Formula; Space group; Functional; F_vib(200 K) [meV/atom]
Sn5As8P4S5; P1; ML-r2SCAN; 7.0